# A fitted model's guesses for materials that may not exist (not simulated directly)

[ML-r2SCAN meta-GGA] SbNOF₆ (No. 216), at 300 K: isotopically pure lattice thermal conductivity = 0.85 W/(m K)
[ML-r2SCAN+rVV10] CdBe4Se5 (I-4), temperature: 300: mean lattice thermal conductivity with one isotope of each element at 300 K by the Boltzmann equation in r2SCAN = 14.1 W/(m K)
[ML-r2SCAN meta-GGA] scandium gallium oxide (ScGaO₃) (No. 185), at 300 K: isotopically pure lattice thermal conductivity = 12.8 W/(m K)
[ML-r2SCAN meta-GGA] CuGeTeO6 (C2/c), at 300 K: isotopically pure lattice thermal conductivity = 8.8 W/(m K)
[ML-r2SCAN meta-GGA] K3In3Ag3PS10 (I-42m), at 300 K: isotopically pure lattice thermal conductivity = 0.42 W/(m K)
[ML-r2SCAN+U] potassium molybdenum oxide (K₃Mo₂O₈) (No. 15), at 300 K: isotopically pure lattice thermal conductivity = 0.71 W/(m K)
[ML-r2SCAN meta-GGA] LaBiTc2O10 (P1): mean lattice thermal conductivity with one isotope of each element at 300 K by the Boltzmann equation in r2SCAN = 0.80 W/(m K)
[ML-r2SCAN meta-GGA] Na₄RbSiBiAs₂ (No. 11), temperature: 300: mean lattice thermal conductivity with one isotope of each element at 300 K by the Boltzmann equation in r2SCAN = 0.57 W/(m K)
[ML-r2SCAN meta-GGA] AgCuZn₂Pd₂Si₂Te₈ (No. 81), temperature: 300: mean lattice thermal conductivity with one isotope of each element at 300 K by the Boltzmann equation in r2SCAN = 2.26 W/(m K)
[ML-r2SCAN meta-GGA] C₁₀H₁₀Li₂O₈S₂ (No. 14), at 300 K: isotopically pure lattice thermal conductivity = 1.52 W/(m K)
[ML-r2SCAN+U] Ni₂FeSbO₆ (No. 146), at 300 K: isotopically pure lattice thermal conductivity = 14.0 W/(m K)
[ML-r2SCAN+rVV10] La₂GdY₂ScAl₂O₁₂ (No. 1): mean lattice thermal conductivity with one isotope of each element at 300 K by the Boltzmann equation in r2SCAN = 4.2 W/(m K)